Predictions of a model fitted to DFT for real and hypothetical materials

Formula	Space group	Theory	Effective hole mass [mₑ]
B₁₂H₁₁BrN₂Te₂S	#2	ML-r2SCAN+rVV10	4
Sc₂SiSe₅	#92	ML-r2SCAN+rVV10	1.1
K₂SbH	#63	ML-r2SCAN meta-GGA	1.5
C₈H₁₄INO₂Si	#4	ML-r2SCAN+rVV10	8